compound & functional & remark & electron injection barrier [eV] \\
\hline
Pnma PdSi(011) on C2/m Al2O3(100) & ML-r²SCAN+rVV10 with HSE06 band edges & this method failed a lab check & 2.32 \\
SrAu$_{2}$O$_{4}$(101) covered by tantalum diboride (10-12) & ML-r²SCAN+rVV10 with HSE06 band edges & this method failed a lab check & 1.22 \\
P4/mmm CuAu(101) on F-43m BeS(110) & ML-r²SCAN+rVV10 with HSE06 band edges & this method failed a lab check & 1.73 \\
monoclinic gallium oxide (100) covered by β-W(100) & ML-r²SCAN+rVV10 with HSE06 band edges & this method failed a lab check & 0.22 \\
potassium tetrachloropalladate(II) (111) covered by platinum(100) & ML-r²SCAN+rVV10 with HSE06 band edges & this method failed a lab check & 0.66 \\
P63/mmc Pm(0001) on Pnma Sb2S3(100) & ML-r²SCAN+rVV10 with HSE06 band edges & this method failed a lab check; 4f levels left out & 0.51 \\
trigonal germanium dioxide (10-11) covered by cobalt monogermanide (100) & ML-r²SCAN+rVV10 with HSE06 band edges & this method failed a lab check & 1.48 \\
arsenic telluride (001) covered by NbIr$_{3}$(111) & ML-r²SCAN+rVV10 with HSE06 band edges & this method failed a lab check & 0.10 \\
cubic zirconia(110) covered by copper(111) & ML-r²SCAN+rVV10 with HSE06 band edges & this method failed a lab check & 1.65 \\
potassium sulfide (111) covered by NdZn(111), fit 3 & ML-r²SCAN+rVV10 with HSE06 band edges & this method failed a lab check; 4f levels left out & 0.15 \\
Fm-3m NbN(100) on Fdd2 Ag2O3(010) & ML-r²SCAN+rVV10 with HSE06 band edges & this method failed a lab check & 0.35 \\
lanthanum stannate (100) covered by scandium monosilicide (111) & ML-r²SCAN+rVV10 with HSE06 band edges & this method failed a lab check & 0.56 \\
PZT 50/50 (110) [perovskite (100)] covered by silver(111) & ML-r²SCAN+rVV10 with HSE06 band edges & this method failed a lab check & 0.99 \\
magnesium oxide (100) covered by samarium(0001), fit 2 & ML-r²SCAN+rVV10 with HSE06 band edges & this method failed a lab check; 4f levels left out & 2.00 \\
Pm-3m LaMg(110) on R-3 YI3(0001) & ML-r²SCAN+rVV10 with HSE06 band edges & this method failed a lab check & 0.46 \\
rubidium hydride (100) covered by nickel(100) & ML-r²SCAN+rVV10 with HSE06 band edges & this method failed a lab check & 0.38 \\